Cs3SnPTe2 [P2_1/c] / ML-r2SCAN+rVV10 / enthalpy of formation -0.87 eV per atom
RhTe2/SnO monolayer contact / ML-r2SCAN+rVV10 with HSE06 band edges (remark: this method failed a lab check) / n-type Schottky barrier height 2.22 eV
Ga3Y gate on amorphous Al2O3 / ML-r²SCAN (remark: a learned potential made the glass; this method failed a lab check) / effective work function 3.62 eV
I4/mmm Bi2O2Se(101) on Immm LiC(101), fit 3 / ML-r2SCAN+rVV10 with HSE06 band edges / Ev(Bi2O2Se) - Ev(LiC) 1.89 eV
Mg2PtGa8 [P4/mmm] / ML-r²SCAN / predicted band gap Eg 0.00 eV
P-31c Ti6O(10-10) on F-43m AlP(100) / ML-r2SCAN+rVV10 with HSE06 band edges (remark: this method failed a lab check) / n-type Schottky barrier height 0.64 eV
Cu2CdHgSe4 [Pca2_1] / ML-HSE / enthalpy of formation -0.33 eV per atom
Li2In2W3TeO16 [P2] / ML-r²SCAN / K0 117 GPa
Al4Ir (11-26) surface [R-3m] / ML-r²SCAN / workfunction 4.22 eV
Zn2MnF6 [R3] / ML-HSE / ε_inf 2.18
Zn3Sb2Pt9Au4 [P-62m] / ML-r²SCAN / G-modulus 36.1 GPa
In(001)/ZrNCl monolayer contact / ML-r2SCAN+rVV10 with HSE06 band edges (remark: this method failed a lab check) / n-type Schottky barrier height 0.18 eV
glassy GeSiSe (atomic ratio Ge:Si:Se = 48:15:37) / an ML model of a learned potential / density ρ 4.30 g cm⁻³
BaF2(110) deposited on Nb2Se(001) / ML-r2SCAN+rVV10 (remark: this method failed a lab check) / ideal work of separation 0.58 J/m^2
RuP2(010)/Cs2SnCl6(110) heterointerface / ML-r2SCAN+rVV10 with HSE06 band edges / Ev(RuP2) - Ev(Cs2SnCl6) 2.40 eV
glassy Si–Y–Sc–O–N (30.5 at.% Si, 5.3 at.% Y, 2.3 at.% Sc, 40.8 at.% O and 21 at.% N) / an ML model of a learned potential / density ρ 3.06 g cm⁻³
Ca3ZnPdO6 [R-3c], at 300 K / ML-r²SCAN / monoisotopic lattice thermal conductivity 2.90 W/m·K
Sn2GeO6 [P-31m] / ML-r2SCAN+rVV10 / conduction-band effective mass 0.208 m0
amorphous N24Ge9Te67 / ML-r²SCAN (remark: a learned potential made the glass) / ε(0) 29.0
PbSc2ZrS6 (20-1) surface [C2/m], from the bulk band edges / ML-HSE / valence band maximum below the vacuum level 5.68 eV
Ag2CdGeO4 (010) surface [Pc] / ML-r2SCAN+rVV10 / surface energy per unit area 0.78 J/m^2
CaZr0.5Hf0.5O3/La0.5Bi0.5ScO3 heterostructure, (001) orientation, at the in-plane lattice constant of Sr0.5Pb0.5HfO3 / an ML model of a dielectric-dependent hybrid+SOC (remark: this method failed a lab check) / Ev(CaZr0.5Hf0.5O3) - Ev(La0.5Bi0.5ScO3) -1.13 eV
Hf2Pd2Cu2InGe [P-4m2] / ML-r²SCAN / Drude plasma energy ħΩ_p 3.96 eV
Dy2Pd2Au [P4/mbm] / ML-r²SCAN / electron-phonon resistivity at 300 K 30.6 μΩ·cm
Sr2ZnP2 (010) surface [P-1], from the bulk band edges / ML-HSE / valence band maximum below the vacuum level 3.21 eV
BNGS [P321] / ML-HSE / predicted band gap Eg 5.28 eV
Mg8Be7Ge9N22 [Pm] / ML-r²SCAN / isotopically pure average lattice thermal conductivity at room temperature (r2SCAN, BTE) 35 W/m·K
ScAlAsH3O7 [P21] / ML-r²SCAN / static dielectric constant κ 7.5
amorphous Ti55Si45 oxide / ML-r2SCAN+rVV10 (remark: a learned potential made the glass) / density ρ 2.97 g cm⁻³
Tl2MnBrCl3 [Immm] / ML-r2SCAN+U+rVV10 / conduction-band effective mass 0.52 m0
K2MgH4(001) deposited on HfSe2(0001) / ML-r2SCAN+rVV10 (remark: this method failed a lab check) / ideal work of separation 0.27 J/m^2
Na4Be2Sn2Te3Se3 (111) surface [P2_1/c] / an ML model of the study of adsorption in HSE06 (starting from r2SCAN+rVV10's structures) / S adsorption energy (HSE06) -0.04 eV